Surrogate-model predictions

{"formula": "Ni₂In₃ (0001)/MoO₃ (100) stack", "xc": "estimated r2SCAN+rVV10", "remark": "this method failed a lab check: work of separation", "work of interfacial separation [J/m^2]": 0.8}
{"formula": "P63/mmc Zr(10-10) on I4/mcm Ta2Si(211)", "xc": "estimated r2SCAN+rVV10", "work of interfacial separation [J/m^2]": 3.9}
{"formula": "Cu (110)/SnNb₂O₆ (100) stack", "xc": "estimated r2SCAN+rVV10", "remark": "this method failed a lab check: work of separation", "work of interfacial separation [J/m^2]": 0.9}
{"formula": "MoP (10-10)/Ca₃SiO (001) stack", "xc": "estimated r2SCAN+rVV10", "remark": "this method failed a lab check: work of separation", "work of interfacial separation [J/m^2]": 1.7}
{"formula": "Li₂AgSb (100)/SrTe (100) stack", "xc": "estimated r2SCAN+rVV10", "work of interfacial separation [J/m^2]": 0.9}
{"formula": "P4/nmm LaSF(101) on Fm-3m MgO(100)", "xc": "estimated r2SCAN+rVV10", "work of interfacial separation [J/m^2]": 0.5}
{"formula": "F-43m CuBr(111)A on F-43m GaAs(111)B", "xc": "estimated r2SCAN+rVV10", "work of interfacial separation [J/m^2]": 1.3}
{"formula": "Na₂PtO₂ (010)/MgH₂ (110) stack", "xc": "estimated r2SCAN+rVV10", "work of interfacial separation [J/m^2]": 0.8}
{"formula": "TiNiSn (110)/MgAl₂O₄ (110) stack", "xc": "estimated r2SCAN+rVV10", "work of interfacial separation [J/m^2]": 2}
{"formula": "MnGa (001)/Nd₂O₃ (01-11) stack", "xc": "estimated r2SCAN+rVV10", "remark": "this method failed a lab check: work of separation", "work of interfacial separation [J/m^2]": 1.4}
{"formula": "RbTbS₂ (10-14)/K₂Te (110) stack", "xc": "estimated r2SCAN+rVV10", "work of interfacial separation [J/m^2]": 0.3}
{"formula": "Pm-3m YMg(110) on Fm-3m HfN(100)", "xc": "estimated r2SCAN+rVV10", "work of interfacial separation [J/m^2]": 2.3}
{"formula": "In₂Ge₂O₇ (010)/RbBr (100) stack", "xc": "estimated r2SCAN+rVV10", "work of interfacial separation [J/m^2]": 0.7}
{"formula": "HoTl (111)/SiS₂ (100) stack", "xc": "estimated r2SCAN+rVV10", "remark": "this method failed a lab check: work of separation", "work of interfacial separation [J/m^2]": 1.8}
{"formula": "P4/nmm ZrS(001) on Pnma CaSnO3(010)", "xc": "estimated r2SCAN+rVV10", "remark": "this method failed a lab check: work of separation", "work of interfacial separation [J/m^2]": 1.1}
{"formula": "HfB₁₂ (110)/NbFeSb (110) stack", "xc": "estimated r2SCAN+rVV10", "remark": "this method failed a lab check: work of separation", "work of interfacial separation [J/m^2]": 3.7}
{"formula": "ScPt₃ (110)/Bi₂In₄S₉ (100) stack", "xc": "estimated r2SCAN+rVV10", "remark": "this method failed a lab check: work of separation", "work of interfacial separation [J/m^2]": 1.4}
{"formula": "P6/mmm ThIr5(10-10) on I4/m Nb4N5(100)", "xc": "estimated r2SCAN+rVV10", "work of interfacial separation [J/m^2]": 2.9}
{"formula": "Au (110)/Li (110) stack", "xc": "estimated r2SCAN+rVV10", "work of interfacial separation [J/m^2]": 3}
{"formula": "P63/mmc BN(0001) on Fm-3m K2PdCl6(111)", "xc": "estimated r2SCAN+rVV10", "work of interfacial separation [J/m^2]": 0.3}
{"formula": "F-43m AlP(110) on F-43m YNiSb(110)", "xc": "estimated r2SCAN+rVV10", "work of interfacial separation [J/m^2]": 1.4}
{"formula": "LaZn (110)/PbF₂ (110) stack", "xc": "estimated r2SCAN+rVV10", "remark": "this method failed a lab check: work of separation", "work of interfacial separation [J/m^2]": 1.9}
{"formula": "YPt₂ (100)/Ru (10-11) stack", "xc": "estimated r2SCAN+rVV10", "work of interfacial separation [J/m^2]": 3.7}
{"formula": "Ti (0001)/K₂O (111) stack", "xc": "estimated r2SCAN+rVV10", "remark": "this method failed a lab check: work of separation", "work of interfacial separation [J/m^2]": 0.5}